{"formula": "NbNi3 on 3C-SiC(110)", "xc": "ML-r²SCAN with HSE06 band edges", "remark": "this method failed a lab check", "Φ_Bn [eV]": 0.66}